an ML model of the study of a defect (r²SCAN+rVV10, against HSE06's band edges) predicts that Ca on Hg's site in AgHg2InS4 (Cm) (remark: further charges may be stable) has a formation energy of the defect with the Fermi level at mid-gap, under growth conditions that favour it of 0.62 eV.
ML-r²SCAN+rVV10 gives Cu2O(111) [Pn-3m] on a ThGe(100) [Fm-3m] substrate (remark: this method failed a lab check) an ideal work of separation (W_sep) of 2.34 J m-2.
an ML model of a dielectric-dependent hybrid+SOC gives the Ba0.5Sr0.5ZrO3/Ba0.5Pb0.5Hf0.75Ti0.25O3 heterojunction, coherently strained to (001)-oriented KTaO3 (remark: this method failed a lab check) a conduction-band offset (Ba0.5Pb0.5Hf0.75Ti0.25O3 minus Ba0.5Sr0.5ZrO3) of -0.79 eV.
ML-HSE06+SOC gives the CdSTe (18.75% Te)/InAlAs (31.25% In) heterojunction, coherently strained to (001)-oriented GaSb (remark: this method failed a lab check) a valence-band offset (CdS0.8125Te0.1875 minus In0.3125Al0.6875As) of -0.68 eV.
ML-r²SCAN gives the (0001) surface of Mn3Al2Pd2Ru5 (R-3) an electron work function of 4.52 eV.
ML-r²SCAN gives rhombohedral Ge5O(AsO4)6 (R-3) (remark: without LO-TO splitting) an ω_max(Γ) of 1030 cm⁻¹.
ML-r²SCAN with HSE06 band edges predicts that Ti3Pt on F-terminated diamond(001) (remark: this method failed a lab check) has a barrier height ΦBn of 0.39 eV.
ML-r²SCAN+rVV10 predicts that orthorhombic KAgUSe3 (Cmcm) has a hole mass of 3.6 mₑ.